Estimates for ideal, clean interfaces

Fm-3m Pd(110) grown on Pnma CsPbBr3(010) | estimated r2SCAN+rVV10 (remark: this method failed a lab check: work of separation) | ideal work of separation 1.35 J/m2
R-3m RbSmSe2(0001) grown on R-3m Sr3V2O8(01-12) | estimated r2SCAN+rVV10 | ideal work of separation 0.42 J/m2
Pm-3n Mo3Ge(110) on I-43m Pd16S7(110) | estimated r2SCAN+rVV10 | ideal work of separation 3.98 J/m2
C2/m AlNbO4(001) grown on P-3m1 ZrS2(0001) | estimated r2SCAN+rVV10 | ideal work of separation 0.26 J/m2
Fd-3m HfMo2(111) on Im-3m Li(100) | estimated r2SCAN+rVV10 | ideal work of separation 2.47 J/m2
P-31c Ti6O(0001) on Pnma Sr2Sn(001) | estimated r2SCAN+rVV10 (remark: this method failed a lab check: work of separation) | ideal work of separation 1.77 J/m2
Fm-3m KH(110) grown on I4mm BaSrTi2O6(100) [perovskite (110)] | estimated r2SCAN+rVV10 | ideal work of separation 0.75 J/m2
P4/mmm MnPt(001) grown on I4/mcm Co2B(101) | estimated r2SCAN+rVV10 | ideal work of separation 4.01 J/m2
Amm2 BaTiO3(010) grown on I41/a SrMoO4(001) | estimated r2SCAN+rVV10 | ideal work of separation 0.92 J/m2
Pm-3m LaZn(110) on Fddd Sc2Se3(001) | estimated r2SCAN+rVV10 (remark: this method failed a lab check: work of separation) | ideal work of separation 1.48 J/m2
P4/nmm PaAs2(001) on Fm-3m Al(100) | estimated r2SCAN+rVV10 | ideal work of separation 1.35 J/m2
Fm-3m GeTe(100) grown on Pnnm CaCl2(100) | estimated r2SCAN+rVV10 | ideal work of separation 0.26 J/m2
Pm-3m CoGa(110) on I41/amd TiO2(101) | estimated r2SCAN+rVV10 (remark: this method failed a lab check: work of separation) | ideal work of separation 0.66 J/m2
P63/mmc NbSe2(0001) grown on P42/mnm RuO2(100) | estimated r2SCAN+rVV10 | ideal work of separation 0.43 J/m2
Cmcm TiSi2(001) grown on P4132 Ta3Al2C(100) | estimated r2SCAN+rVV10 | ideal work of separation 3.45 J/m2
Fddd Ag2SO4(011) grown on Pm-3m BaSnO3(100) | estimated r2SCAN+rVV10 | ideal work of separation 1.27 J/m2
P63/mmc Ti2GaC(0001) grown on Pnma MgB4(001) | estimated r2SCAN+rVV10 (remark: this method failed a lab check: work of separation) | ideal work of separation 4.81 J/m2
Pm-3m SrTiO3(100) grown on I-42d AgAlS2(101) | estimated r2SCAN+rVV10 | ideal work of separation 0.88 J/m2
P63/mmc K3Bi(10-10) grown on P-62m NaO(0001) | estimated r2SCAN+rVV10 | ideal work of separation 0.56 J/m2
NiAl(110) on Mo-ended MoB2(0001) (rhombohedral MoB2 structure) | estimated r2SCAN+rVV10 (remark: this method has passed no lab check, and failed one on pairs that react) | ideal work of separation 4.17 J/m2
Ta(110)/SrF2(110) interface | estimated r2SCAN+rVV10 (remark: this method failed a lab check: a work of adhesion's change between two substrates) | ideal work of separation 0.75 J/m2
I4/mmm WSi2(001) grown on P41212 SiO2(100) | estimated r2SCAN+rVV10 (remark: this method failed a lab check: work of separation) | ideal work of separation 2.53 J/m2
Pbam Bi2Al4O9(010) grown on P4/nmm BiOBr(001) | estimated r2SCAN+rVV10 | ideal work of separation 0.18 J/m2
P4/mbm YB4(100) grown on I4/mmm Gd2BiO2(101) | estimated r2SCAN+rVV10 | ideal work of separation 2.13 J/m2
P42/mnm TaO2(110) grown on P63/mmc NiSb(10-11) | estimated r2SCAN+rVV10 | ideal work of separation 1.28 J/m2
Fm-3m Yb(111) grown on Fm-3m Al(100) | estimated r2SCAN+rVV10 | ideal work of separation 2 J/m2
R-3m RbYS2(10-11) grown on P63mc AlN(10-10) | estimated r2SCAN+rVV10 | ideal work of separation 0.56 J/m2
Fd-3m Ti2C(100) on Pa-3 RuSe2(100) | estimated r2SCAN+rVV10 (remark: this method failed a lab check: work of separation) | ideal work of separation 2.54 J/m2
P4/nmm NdOBr(001) grown on Cmcm Sr3Sn2O7(100) | estimated r2SCAN+rVV10 | ideal work of separation 0.41 J/m2
Fm-3m SnF3(100) grown on Fm-3m LiH(100) | estimated r2SCAN+rVV10 | ideal work of separation 0.45 J/m2
Fe(110)/VC(110) interface | estimated r2SCAN+rVV10 (remark: this method has passed no lab check, and failed one on pairs that react) | ideal work of separation 5.06 J/m2
Ru(0001)/LaB6(111) interface | estimated r2SCAN+rVV10 (remark: this method has passed no lab check, and failed one on pairs that react) | ideal work of separation 3.16 J/m2